Machine-learning estimates, not calculations

formula; theory; remark; work of separation [J/m²]
hexagonal NbN(10-12)/tetragonal Bi2O2Se(103) interface; surrogate r2SCAN+rVV10; this method failed a lab check: work of separation; 2.69
Rh(111) deposited on NbO(110); surrogate r2SCAN+rVV10; this method has passed no lab check, and failed one on pairs that react; 3.78